Machine-learning estimates, not calculations

| formula | system | functional | result |
|---|---|---|---|
| monoclinic HfO2 | In on Hf's site next to interstitial Cr | estimated HSE06 | energy released by the reaction In_Hf(-1) + Cr_i(+4) → In_Hf–Cr_i(+3) 1.4 eV |
| zircon-type HfSiO4 | Ga in place of one Si atom beside a B_Si substitution | ML-estimated HSE06 | binding energy (positive if they attract) (between neutral defects) 0.92 eV |